Estimates, from a fitted model

For each compound: ML-estimated enthalpy of formation [eV/atom]; ML-estimated linear thermal expansion coefficient [10⁻⁶ K⁻¹]; ML-estimated volume per atom [Å³]; ML-estimated compression modulus [GPa]
potassium cadmium bromide (KCdBr$_3$) is -1.48 30.2 30.3 20
hexagonal AlNi$_2$ intermetallic [P6$_3$/mmc, no. 194] is -0.49 12.8 11.53 170
Zn$_2$YN$_2$Cl is -1.20 9.6 15.95 90
zinc fluoride (ZnF$_4$) is -1.47 19.3 12.70 32
thallium oxide (TlO$_2$) is -0.57 9.6 13.23 150
BaGa$_3$ intermetallic is -0.43 18.5 25.0 44
lithium aluminum iodide (Li$_3$AlI$_6$) is -1.21 39.3 33.4 14
NiAu$_3$ intermetallic is 0.04 14.4 15.36 170
lithium cobalt nickel oxide (Li$_{0.78}$Co$_{0.97}$Ni$_{0.03}$O$_2$) is -1.61 12.7 9.14 120
orthorhombic iodine monofluoride [Cmc2$_1$, no. 36] is -0.87 41.4 25.3 12
ruthenium lead iodide (RuPbI$_5$) is -0.34 25.4 37.4 13
Mo$_{1.3}$Pt$_{0.7}$ intermetallic is -0.22 7.4 15.31 280
HfAu intermetallic is -0.59 9.1 19.07 160
tin tetrachloride is -1.07 28.6 31.7 8
K$_{0.3}$TeI$_{0.7}$ is -0.49 33.2 39.4 14
Mg2Ge6 is -0.05 15.2 20.0 60
rubidium sodium erbium fluoride (Rb$_2$NaErF$_6$) is -3.61 28.0 17.07 39
aluminum indium nitride (Al$_{0.69}$In$_{0.31}$N) is -1.12 4.4 11.78 180
zinc bromide (ZnBr) is -0.95 30.8 27.4 19
BaPt$_4$ intermetallic is -0.50 9.3 19.36 150
Li$_2$Al intermetallic is -0.13 29.2 17.11 32
Li3AlAs2 is -0.78 16.9 17.77 44
vanadium selenide (V$_3$Se$_2$) is -0.70 13.9 15.86 90
cesium tin iodide (CsSn$_2$I$_5$) is -0.82 36.2 41.6 12
rubidium oxide (Rb$_3$O$_{11}$) is -0.63 39.7 18.49 15
lanthanum copper telluride (LaCuTe$_2$) is -1.17 15.8 27.3 53
cadmium carbide (CdC$_2$) is 0.65 13.0 14.55 77
orthorhombic PO$_2$ [Pnma, no. 62] is -2.19 20.7 13.20 28
lithium platinum oxide (Li$_2$PtO$_2$) is -1.50 17.4 10.57 100
chromium lithium oxide (Cr$_2$Li$_2$O$_7$) is -1.90 22.4 12.54 31
NdZn$_3$Ni$_2$BiTe$_2$ is -0.59 14.9 21.6 64
iron titanium oxide (Fe$_{2.74}$Ti$_{0.26}$O$_4$) is -1.83 10.6 10.45 180